Rough figures, taken from calculations and perturbed at random

formula & system & functional & energy gain upon P_Si(+1) + S_C(0) → P_Si–S_C(+1) [eV] \\
\hline
4H-SiC & P atom occupying a Si site next to a S atom occupying a C site & approximate HSE06 & 1.32 \\